# A fitted model's guesses for possibly hypothetical materials (not simulated directly)

## LaRh3 on 3C-SiC (110)
ML-r2SCAN with HSE06 band edges results
remark: this method failed a lab check
hole barrier: 1.55 eV

## Nb3Pt on Si (111), with segregated O
ML-r2SCAN with HSE06 band edges results
remark: this method failed a lab check
hole barrier: 0.68 eV

## CoIn2 on GaN (000-1)
ML-r2SCAN with HSE06 band edges results
remark: this method failed a lab check
hole barrier: 1.45 eV

## VSn2 on 3C-SiC (001)
ML-r2SCAN with HSE06 band edges results
remark: this method failed a lab check
hole barrier: 1.73 eV